Estimated by a model fitted to DFT

polar orthorhombic HfO2, complex of a N atom occupying an O site and Sc substituting for Hf; ML-predicted HSE06 (remark: shallow levels aren't counted); transition level below conduction band (0/-1): 3.89 eV
4H-SiC (P63mc), Te on Si's site next to a vacancy of C; estimated HSE06; binding energy with the Fermi level at the conduction band's bottom: 3.96 eV
Al2O3 (R-3c), ruthenium migration by the interstitial mechanism, corundum, charge +4; ML-predicted HSE06; migration enthalpy: 4.19 eV